Learned estimates of DFT results (not simulated directly).

At the ML-DFT (r2SCAN) level, Na4MoO5 (P-1) shows an electron effective mass m* of 9.6 mₑ. At the ML-DFT (r2SCAN) level, Ba8AgAu4 (C2/m) shows a formation energy of -0.51 eV per atom. At the ML-hybrid DFT (HSE06) level, the (10-1) facet of SnSrBaS4 (P2_1/m) (from the bulk band edges) shows a VBM depth below vacuum of 5.07 eV. According to ML-r2SCAN+rVV10, amorphous Ta48Y33Ti19 oxide (remark: a learned potential made the glass) has a Young's modulus of 106 GPa. At the ML-DFT (r2SCAN) level, TiSmO3Cl (C2/m) (T = 300 K) shows an isotopically pure lattice thermal conductivity of 2.85 W/(m·K). According to ML-DFT (r2SCAN), Na and Nb on each other's sites in Na7NbO6 (R3) (charge: 0) has a formation energy of a pair of neighbouring anti-site defects of 2.09 eV. At the ML-HSE06 with spin–orbit coupling level, the AlAs1−xSbx (x = 0.25)/InxAl1−xAs (x = 0.5625) heterojunction on InAs(001) (remark: this method failed a lab check) shows a valence band step from the second layer to the first layer of 0.09 eV. At the ML-DFT (r2SCAN) level, Ru2AgBaO8 (C2/m) shows an ωp of 0.76 eV. At the ML-r2SCAN+rVV10 level, monolayer MoSi2N4 on Co(10-10) shows an ideal work of separation (unrelaxed) of 0.55 J/m^2. At the ML-RPBE level, the (0001) facet of V2Ca3O8 (R-3m) shows a ΔE_O (RPBE) of 3.14 eV. According to ML-DFT (r2SCAN), Na5YW4O16 (I41/a) has a shear modulus of elasticity of 23.0 GPa. At the ML-r2SCAN with HSE06's shift level, amorphous TeO2–P2O5 (82.4 mol% TeO2, 17.6 mol% P2O5) (remark: a learned potential made the glass; this method failed a lab check) shows a predicted Tauc gap of 3.65 eV. At the ML model of the study of a defect (r2SCAN, against HSE06's band edges, with one trapped carrier's self-interaction removed) level, La on Zr's site in PbZrO3 (Pbam) (remark: further charges may be stable) shows an E_form (mid-gap Fermi level, growth conditions favoring the defect) of 0.74 eV. According to ML-DFT (r2SCAN), YBa3F9 (P-3m1) has a predicted bandgap energy of 7.48 eV. According to ML-DFT (r2SCAN), the (100) facet of SnTe (Fm-3m) has a VBM depth below vacuum of 4.23 eV. According to ML-hybrid DFT (HSE06), the (20-1) facet of Bi2Sr2O2S3 (C2/m) (from the bulk band edges) has a VBM depth below vacuum of 5.19 eV.